Machine-learning estimates, not calculations

## monoclinic HfO2, Sc_Hf-Ta_Hf complex
estimated HSE06 results
remark: shallow levels aren't counted
thermodynamic +1/0 level above the valence band: 0.34 eV

## 4H-SiC, Be on C's site next to Ga on Si's site
ML-HSE06 results
charge-conserving binding energy for Be_C(+1) + Ga_Si(0) → Be_C–Ga_Si(+1): 1.45 eV